Values estimated by a neural network for known or invented materials:

| Formula | Space group | Theory | Elastic constant (C33) [GPa] |
|---|---|---|---|
| tetragonal SrCu9Sn4 | I4/mcm | ML-DFT (r2SCAN) | 186 |
| tetragonal Pd6AgBi | P4/mmm | ML-DFT (r2SCAN) | 175 |
| rhombohedral Na2Fe3Co8Si11 | R3m | ML-DFT (r2SCAN) | 265 |
| tetragonal AgCu2LaTe4 | P-42m | ML-DFT (r2SCAN) | 71 |
| hexagonal La4InGeN2 | P-6m2 | ML-DFT (r2SCAN) | 118 |
| hexagonal PdYZn2Ge2 | P63/mmc | ML-DFT (r2SCAN) | 141 |
| tetragonal SrPr2CdS5 | I4/mcm | ML-DFT (r2SCAN) | 104 |
| monoclinic Y2Cu2In3 | C2/m | ML-DFT (r2SCAN) | 127 |
| tetragonal MgMnCoP2 | I-4m2 | ML-DFT (r2SCAN) | 174 |
| monoclinic VCr4O12 | P21 | ML-r2SCAN+U | 65 |
| Sr2AlO3Br | P4/nmm | ML-DFT (r2SCAN) | 63 |
| hexagonal TbDySiSnTe5 | P63mc | ML-r2SCAN+rVV10 | 46 |
| tetragonal Ni8Ge | I4/mmm | ML-DFT (r2SCAN) | 285 |
| tetragonal Sr2Pt3PdSi4 | P-4m2 | ML-DFT (r2SCAN) | 183 |
| tetragonal YAg6Ga2 | P4/mmm | ML-DFT (r2SCAN) | 111 |
| monoclinic SrMg3Al2 | C2/m | ML-DFT (r2SCAN) | 71 |
| MgTi2Pd3 | P4/mmm | ML-DFT (r2SCAN) | 170 |
| triclinic Ba3Mn3AlCu4O17 | P-1 | ML-r2SCAN+U | 141 |
| orthorhombic Zn7Ag2SnF22 | I222 | ML-DFT (r2SCAN) | 110 |
| monoclinic ZrTa3Mn8 | Cm | ML-DFT (r2SCAN) | 247 |
| Sr12H22Br6O10 | P-1 | ML-r2SCAN+rVV10 | 56 |
| orthorhombic Ni12B5As | Immm | ML-DFT (r2SCAN) | 348 |
| La4Sn2Li | I-42d | ML-DFT (r2SCAN) | 67 |
| TbAl3(BO3)4 | R32 | ML-DFT (r2SCAN) | 277 |